MgSrO$_{2}$ (#59) was studied in ML-r2SCAN, where its effective mass of holes equals 1.44 m₀.

Ca2Cu15Zn2 (P-42m) was studied in ML-r2SCAN, where its estimated band gap equals 0.00 eV.

Within ML-r2SCAN+rVV10, In$_{2}$Se$_{5}$ (#5) (remark: without LO-TO splitting) is found to have a maximum zone-center phonon frequency (no LO-TO splitting) of 249 1/cm.

Within ML-r2SCAN, amorphous In65Sn24Al11 oxide (remark: a learned potential made the glass) is found to have a static dielectric constant of 15.2.

CsFeTe$_{2}$ (#71) was studied in ML-r2SCAN+rVV10, where its m$_{e}$* equals 2.45 m₀.

The (100) surface of Ca$_{7}$Sc$_{2}$O$_{10}$ (#12) was studied in ML-r2SCAN, where its E$_{surf}$ equals 0.81 J/m^2.

Within ML-r2SCAN+U, ZnMnF4 (I41md) is found to have a m$_{e}$* of 0.48 m₀.

Within ML-r2SCAN, GdAu$_{2}$As$_{2}$ (#139) is found to have a plasma frequency ω$_{p}$ of 4.41 eV.